{"compound": "BaSb2Ga4O12", "space_group": "C2/c", "method": "ML-r2SCAN", "phonon free energy at 1000 K [meV atom⁻¹]": -205}
{"compound": "monoclinic Ba₂TeSe₅", "space_group": "Cm", "method": "ML-r2SCAN+rVV10", "phonon free energy at 1000 K [meV atom⁻¹]": -524}
{"compound": "Ag2TlGaTe4", "space_group": "P21", "method": "ML-r2SCAN+rVV10", "phonon free energy at 1000 K [meV atom⁻¹]": -551}
{"compound": "triclinic Ti₄Ir₃W₂O₂₂", "space_group": "P-1", "method": "ML-r2SCAN", "phonon free energy at 1000 K [meV atom⁻¹]": -200}
{"compound": "hexagonal La₄NiTi₃O₁₃", "space_group": "P6₃", "method": "ML-r2SCAN+U", "phonon free energy at 1000 K [meV atom⁻¹]": -241}
{"compound": "hexagonal WMo₃Se₈", "space_group": "P-6m2", "method": "ML-r2SCAN+rVV10", "phonon free energy at 1000 K [meV atom⁻¹]": -344}
{"compound": "hexagonal PtB₂", "space_group": "P6/mmm", "method": "ML-r2SCAN", "phonon free energy at 1000 K [meV atom⁻¹]": -200}
{"compound": "TlPb2Br5", "space_group": "P21/c", "method": "ML-r2SCAN+rVV10", "phonon free energy at 1000 K [meV atom⁻¹]": -608}
{"compound": "Rb2PuF6", "space_group": "P-3m1", "method": "ML-r2SCAN+U", "phonon free energy at 1000 K [meV atom⁻¹]": -396}
{"compound": "tetragonal Ta₂Al", "space_group": "P4₂/mnm", "method": "ML-r2SCAN", "phonon free energy at 1000 K [meV atom⁻¹]": -368}
{"compound": "orthorhombic ZnSnAsP", "space_group": "I2₁2₁2₁", "method": "ML-r2SCAN", "phonon free energy at 1000 K [meV atom⁻¹]": -381}
{"compound": "monoclinic Mg₆Al₃Sb₄As₁₂", "space_group": "C2/m", "method": "ML-r2SCAN", "phonon free energy at 1000 K [meV atom⁻¹]": -396}